Estimates for ideal, clean interfaces

{"compound": "YCu5 (0001)/Ni3Ge (111) interface", "method": "ML-r²SCAN+rVV10", "W_sep [J m⁻²]": 3.65}
{"compound": "Ag3PS4 (010)/MgI2 (0001) interface", "method": "ML-r²SCAN+rVV10", "W_sep [J m⁻²]": 0.23}
{"compound": "Rh2P (100)/LaRu2 (111) interface", "method": "ML-r²SCAN+rVV10", "W_sep [J m⁻²]": 3.5}
{"compound": "Ir3Ge7 (100)/ErAs (100) interface", "method": "ML-r²SCAN+rVV10", "W_sep [J m⁻²]": 1.47}
{"compound": "WS2 (0001)/NdBO3 (011) interface", "method": "ML-r²SCAN+rVV10", "W_sep [J m⁻²]": 0.4}
{"compound": "Li2O (111)/CuBS2 (110) interface", "method": "ML-r²SCAN+rVV10", "W_sep [J m⁻²]": 0.32}
{"compound": "GaP (110)/MnF2 (110) interface", "method": "ML-r²SCAN+rVV10", "W_sep [J m⁻²]": 0.67}
{"compound": "CoGe (110)/Mg (0001) interface", "method": "ML-r²SCAN+rVV10", "W_sep [J m⁻²]": 2.12}